Machine-learning estimates, not calculations

According to ML-predicted r2SCAN+rVV10, PdCu3(100) deposited on Na(100) has a work of separation of 1.45 J/m².
According to ML-predicted r2SCAN+rVV10, P42/n Zr3Si(110) on P-3m1 Ta2C(0001) has a work of separation of 4.47 J/m².
At the ML-predicted r2SCAN+rVV10 level, P63/mmc Os(0001) on Fm-3m NdS(100) shows a work of separation of 2.42 J/m².
At the ML-predicted r2SCAN+rVV10 level, K(100) deposited on BaHCl(001) (remark: this method failed a lab check: work of separation) shows a work of separation of 0.17 J/m².
At the ML-predicted r2SCAN+rVV10 level, BaAg2(011) deposited on TmAu(100) shows a work of separation of 1.67 J/m².
According to ML-predicted r2SCAN+rVV10, TiSb2(101) deposited on Ti2AlN(10-10) has a work of separation of 1.7 J/m².
According to ML-predicted r2SCAN+rVV10, Cmc21 BaZnF4(010) on Fd-3m Ca2Nb2O7(110) has a work of separation of 0.55 J/m².
According to ML-predicted r2SCAN+rVV10, FeNi3(110) deposited on MnPt(110) has a work of separation of 3.92 J/m².
According to ML-predicted r2SCAN+rVV10, Al(100) deposited on MoSi2(101) has a work of separation of 2.51 J/m².
According to ML-predicted r2SCAN+rVV10, ScCl3(0001) deposited on CaTe(100) has a work of separation of 0.19 J/m².
At the ML-predicted r2SCAN+rVV10 level, Ti3AlN(110) deposited on tetragonal HfO2(100) (remark: this method failed a lab check: work of separation) shows a work of separation of 2.65 J/m².
At the ML-predicted r2SCAN+rVV10 level, BaZnOS(011) deposited on As2Te3(001) shows a work of separation of 0.51 J/m².
According to ML-predicted r2SCAN+rVV10, Sr(001) on Li3PO4(010) (lithiophosphate structure) (remark: this method failed a lab check: a work of adhesion's change between two substrates) has a work of separation of 0.4 J/m².
According to ML-predicted r2SCAN+rVV10, CoSi(100) deposited on PtCoO2(11-20) has a work of separation of 2.73 J/m².
According to ML-predicted r2SCAN+rVV10, NbSe3(10-1) deposited on Li3N(10-10) (remark: this method failed a lab check: work of separation) has a work of separation of 0.55 J/m².
According to ML-predicted r2SCAN+rVV10, NbPd3(001) deposited on Fe3O4(100) has a work of separation of 2.68 J/m².
At the ML-predicted r2SCAN+rVV10 level, Cmc21 MoP2(010) on Pm-3m CuAu3(111) shows a work of separation of 1.74 J/m².
At the ML-predicted r2SCAN+rVV10 level, P4132 Ta3Al2C(100) on Pnma SrCO3(101) (remark: this method failed a lab check: work of separation) shows a work of separation of 1.21 J/m².
At the ML-predicted r2SCAN+rVV10 level, V8N(110) deposited on Ir(100) shows a work of separation of 6.2 J/m².
At the ML-predicted r2SCAN+rVV10 level, Zr3AlN(001) deposited on Li(100) shows a work of separation of 1.76 J/m².
At the ML-predicted r2SCAN+rVV10 level, Ru(10-11) deposited on CaAg(010) shows a work of separation of 2.77 J/m².
At the ML-predicted r2SCAN+rVV10 level, CdP2(100) deposited on Cu2ZnSnS4(100) shows a work of separation of 0.68 J/m².
According to ML-predicted r2SCAN+rVV10, PdSb2(111) deposited on ScB2(10-11) has a work of separation of 2.48 J/m².
According to ML-predicted r2SCAN+rVV10, Ti3AlC(111) deposited on VH2(111) has a work of separation of 3.88 J/m².
According to ML-predicted r2SCAN+rVV10, CuAl(11-2) deposited on TiO(201) has a work of separation of 2.27 J/m².
At the ML-predicted r2SCAN+rVV10 level, Cu2ZnSnS4(100) deposited on MgIn2S4(100) shows a work of separation of 1.01 J/m².
At the ML-predicted r2SCAN+rVV10 level, PbClF(001) deposited on KNO3(11-20) shows a work of separation of 0.3 J/m².
At the ML-predicted r2SCAN+rVV10 level, V2AlC(0001) deposited on CuSe2(010) shows a work of separation of 3.22 J/m².
According to ML-predicted r2SCAN+rVV10, Y3Ge5(001) deposited on Ti8C5(01-12) has a work of separation of 2.36 J/m².
At the ML-predicted r2SCAN+rVV10 level, SmRh(110) deposited on AlP(110) (remark: this method failed a lab check: work of separation) shows a work of separation of 1.92 J/m².
At the ML-predicted r2SCAN+rVV10 level, Cu3Sn(100) deposited on BaPd(010) shows a work of separation of 1.4 J/m².
According to ML-predicted r2SCAN+rVV10, P213 CoSi(110) on Pm-3m PrHg(110) has a work of separation of 2.44 J/m².